Surrogate-model predictions

Q: What does estimated r²SCAN+rVV10 give for tetragonal MnGa (001) on an orthorhombic CaZrO3 (001) substrate (remark: this method failed a lab check: work of separation)?
A: The work of separation per unit area is 1.69 J/m2.